Rough figures, taken from calculations and perturbed at random

crystal & case & functional & remark & result \\
\hline
ferroelectric orthorhombic HfO2 & F_O-V_Hf complex & approximate HSE06 & the host may rearrange around F_O–v_Hf(0); F_O–v_Hf can rearrange into a lower defect; v_Hf(0) can rearrange into a lower defect; the host may rearrange around v_Hf(0); v_Hf can rearrange into a lower defect & neutral complex dissociation energy 5.26 eV \\
Hf0.5Zr0.5O2 in hafnia's polar orthorhombic form, with Hf and Zr in alternate (001) planes & single O interstitial with one F atom in place of a host O atom as its nearest neighbour & approximate HSE06 & the host may rearrange around F_O–O_i(-3) & fixed-charge binding energy (q = -3) 1.36 eV \\
3C-SiC & Al on Si's site next to P on Si's site & approximate HSE06 & - & energy released by the reaction Al_Si(-1) + P_Si(+1) → Al_Si–P_Si(0) 0.53 eV \\